Estimated by a model fitted to DFT

Q: What does estimated HSE06 give for the Sc_{Hf}–Re_{Hf} complex in monoclinic HfO2 (space group P21/c) (remark: shallow levels aren't counted)?
A: The trap level Et − Ev (−/2−) is 5.05 eV.